Estimated by a model fitted to DFT

Q: What does ML-r2SCAN+rVV10 give for YB6(111) on top of NdS(100)?
A: The work of separation is 1.24 J/m².

Task: estimate the ML-r2SCAN+rVV10 result for Ag(111)/RhSi(110) (remark: this method has passed no lab check, and failed one on pairs that react).
Answer: work of separation 2.16 J/m²

Task: estimate the ML-r2SCAN+rVV10 result for Ta(110)/Ta-terminated tungsten carbide-type TaN(10−11) (remark: this method has passed no lab check, and failed one on pairs that react).
Answer: work of separation 4.96 J/m²

Task: estimate the ML-r2SCAN+rVV10 result for Ta(111) on top of rhombohedral BaTiO3(11-20) (remark: this method failed a lab check: work of separation).
Answer: work of separation 2.31 J/m²

Task: estimate the ML-r2SCAN+rVV10 result for MnBi(10-10) on top of LaSe(100).
Answer: work of separation 0.99 J/m²

Task: estimate the ML-r2SCAN+rVV10 result for TaSb2(10-1) on top of Rb2Se(111) (remark: this method failed a lab check: work of separation).
Answer: work of separation 0.39 J/m²

Task: estimate the ML-r2SCAN+rVV10 result for LaZn(100) on top of IrSi(101).
Answer: work of separation 3.11 J/m²

Q: What does ML-r2SCAN+rVV10 give for P6/mmm YGa2(10-11) on I4/mcm CoSn2(100)?
A: The work of separation is 1.57 J/m².

Q: What does ML-r2SCAN+rVV10 give for VN(100) on top of Co2MnSn(110)?
A: The work of separation is 2.7 J/m².

Task: estimate the ML-r2SCAN+rVV10 result for Fe4N(110) on top of ZnSnSb2(110) (remark: this method failed a lab check: work of separation).
Answer: work of separation 2.68 J/m²

Task: estimate the ML-r2SCAN+rVV10 result for Mo(100) on top of Au(100).
Answer: work of separation 3.75 J/m²

Q: What does ML-r2SCAN+rVV10 give for P63mc InN(0001)A on R3m Sb2TeSe2(0001)?
A: The work of separation is 0.77 J/m².

Task: estimate the ML-r2SCAN+rVV10 result for HoRh(100) on top of Nb2C(100).
Answer: work of separation 4.37 J/m²

Q: What does ML-r2SCAN+rVV10 give for Na(110) on top of Ti5Si3(10-11)?
A: The work of separation is 1.15 J/m².

Q: What does ML-r2SCAN+rVV10 give for Pm-3m TiIr3(111) on Fm-3m PbTe(111) (remark: this method failed a lab check: work of separation)?
A: The work of separation is 1.8 J/m².

Task: estimate the ML-r2SCAN+rVV10 result for ThNi2(0001) on top of monoclinic HfO2(10-1) (remark: this method failed a lab check: work of separation).
Answer: work of separation 1.92 J/m²